Properties predicted by machine learning for possibly hypothetical materials (not calculations)

Calculations on Zr5Fe4Zn (space group P4/mmm) with ML-DFT (r2SCAN) yield a permittivity at 633 nm (ε1) of 2.6.
With ML-r²SCAN shifted to the HSE06 gap, we obtain for tetragonal Li2SnCl4 (space group I-42d, no. 122) a refractive index at 589 nm (across c) of 1.98.
Calculations on cubic Sr4Au3 (space group I-43d, no. 220) with ML-DFT (r2SCAN) yield an elastic constant (C11) of 47 GPa.
With ML-DFT (r2SCAN), we obtain for cubic Ni3Ge7 (space group Im-3m, no. 229) an interband ε2 (1.25 eV) of 49.2.